Calculated results with some random noise added

With approximate HSE06, we obtain for Sr substituting for Hf and C on the O sublattice side by side in HfO2 in Pca21 a binding energy (positive if they attract) (between neutral defects) of 4.95 eV.